ML-r²SCAN gives RbHfMg3ReN6 (P21/m) a cohesive energy of the solid of 4.98 eV atom⁻¹.

ML-r²SCAN gives Rh15 V1 Y16 (Fm-3m, cubic) a cohesive energy of the solid of 5.54 eV atom⁻¹.

ML-r²SCAN gives Cs1 F4 Na2 Rb1 (I4$_1$32, cubic) a cohesive energy of the solid of 3.75 eV atom⁻¹.

ML-r²SCAN+rVV10 gives Hf2SeS3 (P31m) a cohesive energy of the solid of 5.96 eV atom⁻¹.

ML-r²SCAN gives Ag1 Mg2 (Fd-3m, cubic) a cohesive energy of the solid of 2.21 eV atom⁻¹.

ML-r²SCAN gives Pt2Te3 (R-3c) a cohesive energy of the solid of 3.91 eV atom⁻¹.

ML-r²SCAN+rVV10 predicts that Os1 Se1 Th2 (R-3m, rhombohedral) has a cohesive energy of the solid of 6.92 eV atom⁻¹.

ML-r²SCAN predicts that Cu1 Mn1 Zr14 (Amm2, orthorhombic) has a cohesive energy of the solid of 5.37 eV atom⁻¹.

ML-r²SCAN gives Al2 Co3 V1 (P4/mmm, tetragonal) a cohesive energy of the solid of 4.72 eV atom⁻¹.

ML-r²SCAN predicts that Bi3 V4 (P6/mmm, hexagonal) has a cohesive energy of the solid of 3.56 eV atom⁻¹.

ML-r²SCAN predicts that Ga3 Pt1 Ru4 (Pmmm, orthorhombic) has a cohesive energy of the solid of 5.17 eV atom⁻¹.

ML-r²SCAN+rVV10 predicts that zinc diphosphide (I4$_1$/amd, tetragonal) has a cohesive energy of the solid of 3.15 eV atom⁻¹.

ML-r²SCAN predicts that Fe5Co7 (Cmmm) has a cohesive energy of the solid of 4.87 eV atom⁻¹.

ML-r²SCAN gives Ga1 Hf1 P2 (Amm2, orthorhombic) a cohesive energy of the solid of 4.80 eV atom⁻¹.

ML-r²SCAN predicts that Cr1 Nb5 Sb1 Ta1 (P2$_1$/m, monoclinic) has a cohesive energy of the solid of 5.84 eV atom⁻¹.

ML-r²SCAN predicts that Fe5 Mn1 Zn4 (Pmmm, orthorhombic) has a cohesive energy of the solid of 3.21 eV atom⁻¹.

ML-r²SCAN+rVV10 predicts that La2 Se3 Sr2 (P-1, triclinic) has a cohesive energy of the solid of 4.85 eV atom⁻¹.

ML-r²SCAN gives Cu9 Pd1 Zn2 (P4/mmm, tetragonal) a cohesive energy of the solid of 3.58 eV atom⁻¹.

ML-r²SCAN gives Nb6AlIr (Pm-3) a cohesive energy of the solid of 6.58 eV atom⁻¹.

ML-r²SCAN predicts that In5Rh(BO3)6 (P21/m) has a cohesive energy of the solid of 5.71 eV atom⁻¹.

ML-r²SCAN predicts that Ca1 La4 Y4 (P-1, triclinic) has a cohesive energy of the solid of 3.75 eV atom⁻¹.

ML-r²SCAN predicts that Ta8Cu3Re3Si6 (I4) has a cohesive energy of the solid of 6.78 eV atom⁻¹.

ML-r²SCAN gives F4 Hg3 O5 Ti2 (I4/mmm, tetragonal) a cohesive energy of the solid of 4.27 eV atom⁻¹.

ML-r²SCAN predicts that As2 O8 Pd3 Pt1 (P-1, triclinic) has a cohesive energy of the solid of 4.13 eV atom⁻¹.

ML-r²SCAN predicts that Au1 Ru5 Y6 (Immm, orthorhombic) has a cohesive energy of the solid of 5.38 eV atom⁻¹.

ML-r²SCAN+rVV10 gives C$_{10}$H$_{18}$N$_8$CoO$_2$ (P-1, triclinic) a cohesive energy of the solid of 4.48 eV atom⁻¹.

ML-r²SCAN gives Li2 N4 Ti2 W1 (P-42m, tetragonal) a cohesive energy of the solid of 5.64 eV atom⁻¹.

ML-r²SCAN predicts that Ir1 Pd1 Sn1 Zn1 (I-4m2, tetragonal) has a cohesive energy of the solid of 4.29 eV atom⁻¹.

ML-r²SCAN predicts that Nb2 Ru3 Zr1 (Cmmm, orthorhombic) has a cohesive energy of the solid of 6.69 eV atom⁻¹.

ML-r²SCAN predicts that Ge1 Mg4 Te6 (Cc, monoclinic) has a cohesive energy of the solid of 2.93 eV atom⁻¹.

ML-r²SCAN+rVV10 gives Br1 H1 Pa1 Te1 (R3m, rhombohedral) a cohesive energy of the solid of 4.44 eV atom⁻¹.

ML-r²SCAN+rVV10 gives Al1 O5 Pt1 Y1 (Pbam, orthorhombic) a cohesive energy of the solid of 6.16 eV atom⁻¹.